## CdAl$_2$I$_8$ (space group C2/m, no. 12)
ML-r2SCAN+U+rVV10 results
formation energy per atom: -0.72 eV atom⁻¹

## Ag$_2$GeTe$_2$S (space group Cmc2$_1$, no. 36), nitrogen incorporated on the germanium sublattice, in the growth environment that most promotes this defect
ML-r2SCAN+rVV10 with HSE06 band edges results
remark: further charges may be stable
ΔH$_f$ (E$_F$ = E$_{VBM}$ + E$_g$/2): 2.87 eV

## Fe$_3$Al (100) on top of SrWO$_4$ (001)
ML-r2SCAN+rVV10 results
remark: this method failed a lab check
work of separation W$_{sep}$: 1.17 J/m2

## Na3NiTaSi3O12 (space group Cc)
ML-r2SCAN results
optical dielectric constant calculated with r2SCAN: 4.15

## SiRuO$_4$ (space group P2/c, no. 13)
ML-r2SCAN+U results
formation energy per atom: -1.99 eV atom⁻¹

## V$_3$Ge$_2$W$_3$Se$_4$S$_4$O$_2$ (space group Imm2, no. 44)
ML-r2SCAN results
compression modulus: 67 GPa

## BiSAt (space group P2$_1$/m, no. 11)
ML-r2SCAN+rVV10 results
rigidity modulus: 11.5 GPa

## ZnO (10$\bar{1}$0)–MgY interface
ML-r2SCAN results
specific interfacial energy: -6.63 J/m2

## amorphous SiO$_2$/HfO$_2$ with a mixed-oxide dipole layer (75% Tb, 25% V)
ML-r2SCAN results
remark: a learned potential made the glass; this method failed a lab check; the HfO2 is largely crystalline
ΔV$_{th}$: -0.314 V

## Si$_{0.31}$B$_{0.28}$Al$_{0.24}$Ti$_{0.17}$O$_{1.74}$ glass
ML-r2SCAN+rVV10 results
remark: a learned potential made the glass
ΔE$_{form}$: -2.94 eV atom⁻¹

## Cs2MgInF6 (space group Fm-3m)
ML-r2SCAN+rVV10 results
predicted bandgap: 0.00 eV

## Sc$_4$Rh$_{12}$P (space group Im$\bar{3}$m, no. 229), (211) surface plane
ML-r2SCAN results
surface energy σ: 2.14 J/m2

## Ir2NbSi (space group Cmcm), (061) surface
ML-RPBE results
adsorption energy of atomic hydrogen at the GGA-RPBE level: -0.63 eV

## film of Cs$_2$O (10$\bar{1}$4) on KPbBr$_3$ (110) [Pm$\bar{3}$m]
ML-r2SCAN+rVV10 with HSE06 band edges results
valence band lineup (Cs$_2$O measured from KPbBr$_3$): 0.83 eV

## BiCuO$_2$ (space group P2$_1$/m, no. 11)
ML-HSE06 results
high-frequency dielectric constant ε$_∞$: 5.76

## a-Mg$_{0.7}$Nd$_{0.3}$O$_{1.15}$ on top of 4H-SiC
ML-r2SCAN with hybrid band edges results
remark: a learned potential made the glass; this method failed a lab check; 4f levels left out
ΔE$_c$ (Mg$_{0.7}$Nd$_{0.3}$O$_{1.15}$ minus 4H-SiC): -0.05 eV